Properties predicted by machine learning for real and hypothetical materials

With ML-r2SCAN meta-GGA, we obtain for rhombohedral Sn₂TiHf₂C₂ [R3̄m] a hydrostatic bulk modulus of 125 GPa.